ordered K0.5Na1.5CrInSe4 in P-1 was studied in ML-r2SCAN, where its hole effective mass m_p* equals 2.1 m_0.
CaPbSiO4·H2O in P21/c was studied in ML-r2SCAN, where its hole effective mass m_p* equals 2.8 m_0.
Within ML-r2SCAN+rVV10, C15H10ClFO in P-1 is found to have a hole effective mass m_p* of 8 m_0.
Within ML-r2SCAN, O6PdSe2Sr in C2/c is found to have a hole effective mass m_p* of 5 m_0.
Within ML-r2SCAN, Ag4F6Mg in P4/mnc is found to have a hole effective mass m_p* of 6 m_0.
Within ML-r2SCAN, averaged at 300 K, over all directions, Ge3O13Rb2W2 in P-1 is found to have an average hole effective mass of 11 m_0.
Within ML-r2SCAN+rVV10, Bi3Ca4Cl24Cs4In in C2 is found to have a hole effective mass m_p* of 10 m_0.
Within ML-r2SCAN, Ag2GeHgS4 in I-4 is found to have a hole effective mass m_p* of 1.1 m_0.
Within ML-r2SCAN+rVV10, Ag2AsRbSe4 in I222 is found to have a hole effective mass m_p* of 0.5 m_0.
Within ML-r2SCAN+rVV10, C4H10ClN in Pnma is found to have a hole effective mass m_p* of 6 m_0.
C8H10Ag2N6O4W in C2/c was studied in ML-r2SCAN+rVV10, where its hole effective mass m_p* equals 4 m_0.
Within ML-r2SCAN+rVV10, Rb3K3SnI8 in R-3m is found to have a hole effective mass m_p* of 7 m_0.
Within ML-r2SCAN, AgF4Rh in C2/c is found to have a hole effective mass m_p* of 5 m_0.
Within ML-r2SCAN, AcMnN2 in P1 is found to have a hole effective mass m_p* of 3 m_0.
Within ML-r2SCAN+rVV10, C16H24Cl2N2O4 in P-1 is found to have a hole effective mass m_p* of 8 m_0.
B3BeBi3Ra3S13 in P1 was studied in ML-HSE06 with spin-orbit coupling where it matters, averaged at 300 K, where its average effective mass of holes with the HSE06 hybrid functional equals 2.1 m_0.